Estimated by a model fitted to DFT

| Formula | Method | Remark | Ideal work of separation [J/m²] |
|---|---|---|---|
| Hf₃AlN(001) [Cmcm]/Al₂TiO₅(010) [Cmcm] junction | ML-predicted r2SCAN+rVV10 | this method failed a lab check: work of separation | 1.98 |
| Rh(111) on Ni2Si(210) (Co2Si structure) | ML-predicted r2SCAN+rVV10 | this method has passed no lab check, and failed one on pairs that react | 4.42 |